Estimates for ideal, clean interfaces

formula & method & remark & W$_{sep}$ [J m⁻²] \\
\hline
Ru(10$\bar{1}$0) [P6$_{3}$/mmc] deposited on CuGaSe$_{2}$(101) [I$\bar{4}$2d] & surrogate r²SCAN+rVV10 & this method failed a lab check: work of separation & 2.52 \\
NbP(001) [I4$_{1}$md] deposited on CuInS$_{2}$(101) [I$\bar{4}$2d] & surrogate r²SCAN+rVV10 & this method failed a lab check: work of separation & 2.7 \\
AlInAs$_{2}$(100) [P$\bar{4}$m2] [zincblende (110)] deposited on As$_{2}$Se$_{3}$(010) [P2$_{1}$/c] & surrogate r²SCAN+rVV10 & - & 0.46 \\
NiAl(111) [Pm$\bar{3}$m] deposited on Nb$_{5}$Se$_{4}$(110) [I4/m] & surrogate r²SCAN+rVV10 & - & 1.9 \\
MoSe$_{2}$(0001) [P6$_{3}$/mmc] deposited on LaRhO$_{3}$(110) [Pnma] & surrogate r²SCAN+rVV10 & - & 0.75 \\
Pbcn CaNb2O6(010) on P2/c YTaO4(001) & surrogate r²SCAN+rVV10 & - & 2.29 \\
ScAl$_{3}$(100) [Pm$\bar{3}$m] deposited on NdScO$_{3}$(101) [Pnma] & surrogate r²SCAN+rVV10 & this method failed a lab check: work of separation & 1.83 \\
Rh$_{2}$P(110) [Fm$\bar{3}$m] deposited on YScO$_{3}$(110) [Pnma] & surrogate r²SCAN+rVV10 & this method failed a lab check: work of separation & 1.07 \\